Approximate values from a learned model for known or invented materials

ML-r²SCAN+rVV10 run on AsLa4Se2Sn in #40, neutral As vacancy (VAs), arsenic chemical potential at its upper limit finished: formation energy = 4.37 eV
ML-DFT-r2SCAN run on CaSn2 in #220 finished: mean linear CTE at room temperature = 19.0 ×10⁻⁶ K⁻¹
ML-r²SCAN+rVV10 with HSE06 band edges run on strontium titanate (110) on top of hafnium silicate (100) finished: valence band offset of SrTiO3 with respect to HfSiO4 = 0.77 eV
ML-DFT (LDA) run on Co3Cu5In4Pt (001) surface in #139 finished: surface energy = 1.32 J/m²
ML-r²SCAN+rVV10 run on bismuth (0001) coating on tellurium dioxide (101) (remark: this method failed a lab check) finished: interfacial work of separation = 0.28 J/m²
ML-DFT-HSE06 run on AuCa4Sb3 in #11 finished: predicted energy gap = 0.51 eV
ML-DFT-r2SCAN run on CoPTe in P213 (remark: without LO-TO splitting) finished: highest Γ-point phonon frequency = 371 cm-1
ML-DFT-HSE06 run on calcium magnesium nitride (CaMg2N2) in #164 finished: predicted energy gap = 3.24 eV
ML-r²SCAN+U run on Sc2MoO6 in P42/mnm finished: shear modulus G = 92 GPa
ML-DFT-HSE06 run on CaI4Sr (01-12) surface in #166, from the bulk band edges finished: ionisation energy = 6.94 eV
an ML model of a dielectric-dependent hybrid + SOC run on lanthanum scandate/calcium titanate interface (substrate: KNbO3(001)) (remark: this method failed a lab check) finished: valence band offset of LaScO3 with respect to CaTiO3 = -0.11 eV
ML-r²SCAN+rVV10 run on yttrium orthoaluminate (001)/SrMg2As2 (10-11) interface (remark: this method failed a lab check) finished: interfacial work of separation = 0.91 J/m²
ML-r²SCAN+rVV10 run on amorphous Y10S51Se24Hf15 (remark: a learned potential made the glass) finished: formation energy relative to the pure elements = -1.13 eV per atom
ML-DFT-r2SCAN run on Ti7Rh3 in P63mc finished: unscreened plasma frequency = 1.60 eV
ML-r²SCAN+rVV10 with HSE06 band edges run on Os(0001) on BaWO4(001) (scheelite structure) finished: n-SBH = 2.21 eV
ML-r²SCAN with HSE06's shift run on a-Bi25As55P20 (remark: a learned potential made the glass; this method failed a lab check) finished: predicted optical band gap (Tauc) = 0.77 eV